Task: estimate the ML-r2SCAN result for MnCd2Te2O9 (space group Cm).
Answer: phonon free energy F_ph(1000 K) -236 meV/atom

Task: estimate the ML-r2SCAN result for Rb₃H₆TeO₆Br₃ (space group R-3c).
Answer: E_CB2 − E_CB1 0.64 eV

Q: What does ML-r2SCAN give for Au₁₁InZn₇Al₃S₃ (space group F-43m)?
A: The ρλ is 22.0 ×10⁻¹⁶ Ω m².

Task: estimate the ML-r2SCAN result for Y2Fe9Co8 (space group R-3m).
Answer: magnetic moment per atom 1.936 μB per atom

Task: estimate the ML-r2SCAN result for Ti₄La (space group I4/mmm).
Answer: imaginary part of the interband dielectric function at 1 eV 46.5

Q: What does ML-r2SCAN give for SnAl₂CaO₆ (space group P2/c)?
A: The r2SCAN gap without SOC is 4.11 eV.

Task: estimate the ML-HSE06 result for a N-on-O substitution in Ag₈GePt₃S₈O₄ (space group P1) (remark: further charges may be stable).
Answer: (+1/0) charge transition level below the CBM 1.61 eV

Q: What does ML-r2SCAN give for ZnPd₂Ba₃ (space group Cmmm)?
A: The real dielectric function ε_1(633 nm) is 3.0.